| compound | space group | system | theory | remark | result |
|---|---|---|---|---|---|
| PdAs2 on Si(110) | - | - | ML-DFT (r2SCAN) | - | interfacial energy 0.69 J/m^2 |
| rhombohedral B6O | #166 | fluorine atom occupying an oxygen lattice site | ML-hybrid DFT (HSE06) | further charges may be stable | (0/1−) acceptor level above the valence band 2.76 eV |
| rhombohedral B4P4H19 | #155 | - | ML-r²SCAN+rVV10 | - | hole effective mass mh* 4.5 m0 |
| Mg2B | Pnnm | (110) surface | ML-RPBE | - | DFT-RPBE adsorption energy E_ads of C 2.70 eV |
| amorphous S27Se37Zn36 | - | - | ML-DFT (r2SCAN) | a learned potential made the glass | static k value 10.8 |
| orthorhombic TiNbB2 | #38 | - | ML-DFT (r2SCAN) | - | bulk modulus 244 GPa |
| ZrNi2Ga/AlGaAs2 (001) metal-semiconductor junction | - | - | ML-DFT (r2SCAN) | - | interfacial energy 0.45 J/m^2 |
| hexagonal ordered Sr0.5Ca0.5P | #189 | nitrogen atom occupying a phosphorus lattice site | ML-r²SCAN+rVV10 with HSE06 band edges | further charges may be stable | (1+/0) donor level above the valence band 0.25 eV |
| VB2/Si (111) metal-semiconductor junction | - | - | ML-DFT (r2SCAN) | - | interfacial energy 1.58 J/m^2 |
| monoclinic BiVO4 (11-1) with an α-ThSiO4 (100) overlayer | - | - | ML-r²SCAN+rVV10 with HSE06 band edges | - | valence-band edge of the film above that of the substrate -0.86 eV |
| rhombohedral Sc9Nb6Co13As2P12 | #160 | - | ML-DFT (r2SCAN) | - | G 107 GPa |
| α-FeGe2 on GaAs(001) | - | - | ML-DFT (r2SCAN) | - | interfacial energy 1.18 J/m^2 |
| monoclinic Cu2CdSiTe2S2 | #5 | holmium atom occupying a copper lattice site, at the chemical potential limit most favorable to the defect | ML-r²SCAN with HSE06 band edges | further charges may be stable | defect formation energy at mid-gap 3.02 eV |
| La0.5Bi0.5Lu0.5Y0.5O3–CaZrO3 heterointerface (substrate: PbZrO3(001)) | - | - | an ML model of a dielectric-dependent hybrid with spin–orbit coupling | this method failed a lab check | valence-band edge of the first layer above that of the second layer 1.13 eV |
| tetragonal Rb2Sc2Bi2S | #139 | - | ML-hybrid DFT (HSE06) | - | estimated VBM–CBM gap 0.00 eV |
| monoclinic Al6Cu8Ni2PdRh3 | #12 | - | ML-DFT (r2SCAN) | - | estimated VBM–CBM gap 0.00 eV |
| orthorhombic Ba2ZnHfSe5 | #36 | - | ML-hybrid DFT (HSE06) | - | estimated VBM–CBM gap 1.43 eV |
| cubic ordered In0.75Ga0.25As | #215 | indium hopping between interstitial positions, ion charge: 3, path: the easiest | ML-r²SCAN+rVV10 on a learned potential's paths | - | migration barrier 0.81 eV |
| hexagonal Nb5Pb3 | #193 | - | ML-DFT (PBEsol) | - | bulk modulus 141 GPa |
| YNi/N-terminated diamond (001) metal-semiconductor junction | - | - | ML-r²SCAN with HSE06 band edges | this method failed a lab check | electron barrier height 3.49 eV |
| In0.75Al0.1875Ga0.0625As–AlxGa1−xSb (x = 0.4375) heterointerface (substrate: In0.125Al0.875Sb(110)) | - | - | ML-HSE06 with spin–orbit coupling | this method failed a lab check | conduction-band edge of the second layer above that of the first layer 1.16 eV |
| monoclinic K3GdO3 | #12 | - | ML-DFT (r2SCAN) | - | static dielectric constant ε0 9.7 |
| tetragonal NaLaCr2O8 | #119 | (100) facet, from the bulk band edges | ML-hybrid DFT (HSE06) | - | E_vac − E_VBM 8.71 eV |
| Cd3Sb2 (0001) (P-3m1) with a monoclinic HfS3 (001) overlayer | - | - | ML-r²SCAN+rVV10 with HSE06 band edges | - | valence-band edge of the film above that of the substrate -1.75 eV |